formula & symmetry & functional & r2SCAN gap without the coupling [eV] \\
\hline
KSrHgBi & F-43m & ML-DFT-r2SCAN & 0.90 \\
H34C30BrN9 & C2/m & ML-DFT-r2SCAN & 2.91 \\
K$_{5}$HBr$_{4}$ & I4/mmm, tetragonal & ML-DFT-r2SCAN & 4.01 \\
CuBa$_{4}$Se$_{5}$ & I4, tetragonal & ML-DFT-r2SCAN & 0.44 \\
ZrMgK$_{2}$S$_{4}$ & P2/m, monoclinic & ML-DFT-r2SCAN & 1.42 \\
Se22H24N2O6 & P-1 & ML-DFT-r2SCAN & 1.44 \\
PuRb$_{2}$I$_{5}$Cl & I4mm, tetragonal & ML-DFT-r2SCAN & 0.63 \\
AcSc$_{2}$Tl$_{3}$Te$_{6}$ & P3m1, trigonal & ML-DFT-r2SCAN & 0.64 \\
SbP$_{3}$S$_{6}$ & P2$_{1}$/m, monoclinic & ML-DFT-r2SCAN & 1.31 \\
SnNa$_{3}$RbO$_{4}$ & I4$_{1}$/a, tetragonal & ML-DFT-r2SCAN & 2.98 \\
apatite-type Re$_{3}$Ba$_{5}$O$_{15}$I & - & ML-DFT-r2SCAN & 2.45 \\
AlS$_{2}$H & Pm, monoclinic & ML-DFT-r2SCAN & 3.14 \\
Pd$_{4}$GaIn$_{3}$Zr$_{4}$Li$_{4}$ & F$\bar{4}$3m, cubic & ML-DFT-r2SCAN & 0.66 \\
C$_{11}$H$_{7}$Br$_{3}$N$_{2}$O & P$\bar{1}$, triclinic & ML-DFT-r2SCAN & 2.85 \\
MgCaBa$_{2}$SO$_{3}$ & P$\bar{1}$, triclinic & ML-DFT-r2SCAN & 3.33 \\
GaTeBr & P3m1, trigonal & ML-DFT-r2SCAN & 2.03 \\
Pb$_{2}$KNaCl$_{6}$ & R3, rhombohedral & ML-DFT-r2SCAN & 3.87 \\
Ga$_{4}$GeS$_{4}$ & Pa$\bar{3}$, cubic & ML-DFT-r2SCAN & 2.48 \\
Sb$_{12}$H$_{12}$Cl$_{4}$N$_{2}$Pt & P$\bar{1}$, triclinic & ML-DFT-r2SCAN & 1.14 \\
PbSn$_{2}$Cu$_{2}$In$_{2}$S$_{8}$ & P$\bar{1}$, triclinic & ML-DFT-r2SCAN & 0.99 \\
C$_{14}$H$_{15}$N$_{3}$ & Cc, monoclinic & ML-DFT-r2SCAN & 2.96 \\
TeSeO$_{4}$ & Pmmn, orthorhombic & ML-DFT-r2SCAN & 3.25 \\
BaLaGa3O7 & Cmm2 & ML-DFT-r2SCAN & 4.03 \\
HgIF & P$\bar{1}$, triclinic & ML-DFT-r2SCAN & 1.39 \\